Q: What does ML-r²SCAN give for Co$_3$SrGe (space group #107)?
A: The minimum reflectance of the dip is 46.7 %.

Q: What does ML-r²SCAN give for SrZnAgIn2 (space group Imm2)?
A: The minimum reflectance of the dip is 53.2 %.

Task: estimate the ML-r²SCAN result for NiMn$_5$ (space group #65).
Answer: minimum reflectance of the dip 48.3 %

Task: estimate the ML-r²SCAN result for IrCuVMg (space group #99).
Answer: minimum reflectance of the dip 52.7 %

Task: estimate the ML-r²SCAN result for RhYSi$_3$ (space group #107).
Answer: minimum reflectance of the dip 51.9 %

Task: estimate the ML-r²SCAN result for IrCu$_2$ZnSc$_2$Y$_2$ (space group #6).
Answer: minimum reflectance of the dip 40.7 %

Q: What does ML-r²SCAN give for Y$_4$Co$_4$As$_2$PdRh$_7$ (space group #164)?
A: The minimum reflectance of the dip is 51.0 %.

Task: estimate the ML-r²SCAN result for Sr2Ti4V3TcSn4Pt (space group P-3).
Answer: minimum reflectance of the dip 45.5 %